crystal, space group, case, theory, surface energy [J/m2]
Ni6O7, R-3, (10-14) surface, ML-DFT (r2SCAN), 1.1
La3Ni2B2N3 (101), #139, -, ML-DFT (r2SCAN), 1.4
AgZnInTe3 (011), #20, -, ML-r2SCAN+rVV10, 0.4
Co2MnSn (001), #123, -, ML-r2SCAN+rVV10, 1.9